Output of a DFT surrogate for possibly hypothetical materials (not first-principles results).

AlxGa1−xAs (x = 0.25)/In0.5625Al0.4375As0.125P0.875 heterojunction, (001) orientation, at the in-plane lattice constant of GaAs; ML-HSE06 + SOC (remark: this method failed a lab check); valence-band edge of the first layer above that of the second layer: 0.5 eV
amorphous Co93Zr7; ML-r²SCAN (remark: a learned potential made the glass; the modulus is about 15% above a fully relaxed glass's); Young's modulus: 153 GPa
Hf(0001) in contact with Li-terminated LiAlO2(101); ML-r2SCAN+rVV10 with HSE06 band edges; n-type Schottky barrier height: 1.5 eV
GaAs/In0.125Al0.125Ga0.75As0.8125Sb0.1875 heterojunction, (110) orientation, at the in-plane lattice constant of GaAs; ML-HSE06 + SOC (remark: this method failed a lab check); valence-band edge of the first layer above that of the second layer: -0.3 eV
hexagonal Pt5La(10-10) slab [P6/mmm]; ML-r²SCAN; E_vac − E_F: 3.3 eV
orthorhombic CuScBaS3 [Cmcm], pair of Ba_Sc and Sc_Ba antisite defects, charge: 0; ML-r²SCAN; formation energy of a close antisite pair: 3.7 eV
triclinic Pt2Ga2Hg3Cu2Br6(-112) slab [P-1]; ML-r²SCAN; surface energy γ: 0.1 J/m^2
KTaO3/CaZrO3 on SrSnO3(001); an ML model of a dielectric-dependent hybrid + SOC (remark: this method failed a lab check); conduction-band edge of the second layer above that of the first layer: 2.1 eV
tetragonal PtZr2Ta [I-4m2]; ML-r²SCAN; shear modulus: 61 GPa
Ag(111) in contact with Si-terminated La2SiO5(010); ML-r2SCAN+rVV10 (remark: this method failed a lab check); work of interfacial separation per unit area: 0.6 J/m^2
InxAl1−xAs (x = 0.625)/Zn0.875Cd0.125S0.25Se0.75 heterojunction, (001) orientation, at the in-plane lattice constant of Al0.875Ga0.125As; ML-HSE06 + SOC (remark: this method failed a lab check); conduction-band edge of the second layer above that of the first layer: 0.1 eV
a-Al0.48Mg0.34La0.11Si0.07O1.365; ML-HSE06 (remark: a learned potential made the glass); predicted gap with tail states: 5.1 eV
orthorhombic Re2Cu2Zn [Imm2]; ML-r²SCAN; shear modulus: 93 GPa
orthorhombic RbAsO3(102) slab [P2_12_12_1], from the bulk band edges; ML-HSE06; IP: 7.9 eV
monoclinic Fe10PtCa3O20 [C2/m]; ML-r²SCAN; shear modulus: 57 GPa
β-AlGaO3/β-Ga2O3 heterojunction, (010) orientation, at the in-plane lattice constant of β-Al0.75Ga1.25O3; an ML model of a dielectric-dependent hybrid + SOC (remark: this method failed a lab check); conduction-band edge of the second layer above that of the first layer: -1.1 eV